Neural-network predictions for materials that may not exist.

[ML-DFT (PBEsol)] Sc2N4Te in Fd-3m: intrinsic resistivity at 300 K = 52 μΩ cm
[ML-r2SCAN meta-GGA] Mo3Te in Pm-3n: intrinsic resistivity at 300 K = 39 μΩ cm
[ML-r2SCAN meta-GGA] Ir4CuCaO10 in No. 119: intrinsic resistivity at 300 K = 63 μΩ cm
[ML-r2SCAN meta-GGA] Ni2CuPa2Zr5 in No. 215: intrinsic resistivity at 300 K = 132 μΩ cm
[ML-r2SCAN meta-GGA] Mg7Sr2 in No. 166: intrinsic resistivity at 300 K = 24 μΩ cm
[ML-r2SCAN meta-GGA] Cu4Ti12Si3GeB12 in No. 47: intrinsic resistivity at 300 K = 33 μΩ cm
[ML-r2SCAN meta-GGA] HgGeP2Pd10 in Immm: intrinsic resistivity at 300 K = 24 μΩ cm
[ML-PBEsol with spin–orbit coupling] Ir3Mo in No. 194: intrinsic resistivity at 300 K = 17 μΩ cm
[ML-r2SCAN meta-GGA] Ca15Sc6Zn3Ga2Rh9 in Cmcm: intrinsic resistivity at 300 K = 76 μΩ cm
[ML-PBEsol with spin–orbit coupling] skutterudite Os4PrP12: intrinsic resistivity at 300 K = 151 μΩ cm
[ML-r2SCAN meta-GGA] Ca6YTi4N7 in P63mc: intrinsic resistivity at 300 K = 35 μΩ cm
[ML-DFT (PBEsol)] CdTe3 in No. 63: intrinsic resistivity at 300 K = 38 μΩ cm
[ML-r2SCAN meta-GGA] MgY2Se3 in No. 139: intrinsic resistivity at 300 K = 53 μΩ cm
[ML-r2SCAN meta-GGA] Ga4Cu4Ho3 in No. 71: intrinsic resistivity at 300 K = 30 μΩ cm
[ML-DFT (PBEsol)] SnW2Hf3B8 in No. 107: intrinsic resistivity at 300 K = 17 μΩ cm
[ML-r2SCAN meta-GGA] Sc3As4 in No. 176: intrinsic resistivity at 300 K = 63 μΩ cm